Estimates for ideal, clean interfaces

NdSb (100) on BP (100) by estimated r2SCAN+rVV10 (remark: this method failed a lab check: work of separation) → ideal work of separation (W_sep) 2.06 J m-2
V3B4 (110) on Pb2OClF (111) by estimated r2SCAN+rVV10 (remark: this method failed a lab check: work of separation) → ideal work of separation (W_sep) 1.67 J m-2
Xe (111) on GeSb2Te4 (0001) by estimated r2SCAN+rVV10 → ideal work of separation (W_sep) 0.19 J m-2
NbBO4 (110) on PrBr3 (11-20) by estimated r2SCAN+rVV10 → ideal work of separation (W_sep) 0.22 J m-2
LuS (100) on Ag2ZnSnS4 (110) by estimated r2SCAN+rVV10 (remark: this method failed a lab check: work of separation) → ideal work of separation (W_sep) 1.78 J m-2
LaVO4 (001) on YOF (0001) by estimated r2SCAN+rVV10 → ideal work of separation (W_sep) 0.84 J m-2
Li (110) on TiB (001) by estimated r2SCAN+rVV10 → ideal work of separation (W_sep) 2.57 J m-2
TmAu (110) on Mo5Si3 (101) by estimated r2SCAN+rVV10 → ideal work of separation (W_sep) 3.07 J m-2
HfH2 (112) on GaPO4 (0001) by estimated r2SCAN+rVV10 (remark: this method failed a lab check: work of separation) → ideal work of separation (W_sep) 2.9 J m-2
P-6m2 WC(11-20) on Cmcm ScGe2(010) by estimated r2SCAN+rVV10 → ideal work of separation (W_sep) 3.19 J m-2
Ru (0001) on LiOH (001) by estimated r2SCAN+rVV10 (remark: this method failed a lab check: work of separation) → ideal work of separation (W_sep) 0.47 J m-2
Ag2O (110) on KNdTe2 (10-14) by estimated r2SCAN+rVV10 → ideal work of separation (W_sep) 1.36 J m-2
Pm-3m PrB6(111) on P63/mmc Tl(0001) by estimated r2SCAN+rVV10 → ideal work of separation (W_sep) 0.85 J m-2
Pm-3m TmIn3(111) on P63/mmc Er(10-11) by estimated r2SCAN+rVV10 → ideal work of separation (W_sep) 2.33 J m-2
WSi2 (110) on FeCo (110) by estimated r2SCAN+rVV10 → ideal work of separation (W_sep) 4.48 J m-2
AgScO2 (01-12) on Na3OCl (100) by estimated r2SCAN+rVV10 → ideal work of separation (W_sep) 1.01 J m-2
ScSi (111) on LaCuO2 (11-20) by estimated r2SCAN+rVV10 (remark: this method failed a lab check: work of separation) → ideal work of separation (W_sep) 1.06 J m-2
C2221 BaNb2O6(001) on Fd-3m Ge(100) by estimated r2SCAN+rVV10 → ideal work of separation (W_sep) 1.04 J m-2
CaCrO4 (100) on Tl2O (0001) by estimated r2SCAN+rVV10 → ideal work of separation (W_sep) 0.34 J m-2
rock salt-structured VC (110) covered by Ir (001) by estimated r2SCAN+rVV10 (remark: this method has passed no lab check, and failed one on pairs that react) → separation work 5.55 J m-2
Co2B (101) on Ti6Ge5 (110) by estimated r2SCAN+rVV10 → ideal work of separation (W_sep) 3.86 J m-2
YAg (110) on Os (10-11) by estimated r2SCAN+rVV10 → ideal work of separation (W_sep) 3.85 J m-2
Ba5Ta4O15 (0001) on TiS2 (0001) by estimated r2SCAN+rVV10 → ideal work of separation (W_sep) 0.45 J m-2
HoRh (110) on CaCl2 (110) by estimated r2SCAN+rVV10 (remark: this method failed a lab check: work of separation) → ideal work of separation (W_sep) 0.68 J m-2
NbSi2 (10-10) on RbBr (100) by estimated r2SCAN+rVV10 (remark: this method failed a lab check: work of separation) → ideal work of separation (W_sep) 0.71 J m-2
R-3c NdAlO3(11-20) on P-43m Cu3VS4(100) by estimated r2SCAN+rVV10 → ideal work of separation (W_sep) 0.72 J m-2
Fm-3m Cu(110) on Pm-3m HfRu(100) by estimated r2SCAN+rVV10 → ideal work of separation (W_sep) 3.87 J m-2
Pd2Si (11-21) on TaO2 (100) by estimated r2SCAN+rVV10 → ideal work of separation (W_sep) 1.36 J m-2
cubic CdSe (100) on Bi2O2Se (101) by estimated r2SCAN+rVV10 → ideal work of separation (W_sep) 0.75 J m-2
Ru5Si3 (110) on TlBiS2 (0001) by estimated r2SCAN+rVV10 (remark: this method failed a lab check: work of separation) → ideal work of separation (W_sep) 0.9 J m-2
I41/amd Sn(110) on Pm-3m TmAu(110) by estimated r2SCAN+rVV10 → ideal work of separation (W_sep) 1.93 J m-2
W5Si3 (100) on RbCaF3 (100) by estimated r2SCAN+rVV10 (remark: this method failed a lab check: work of separation) → ideal work of separation (W_sep) 0.83 J m-2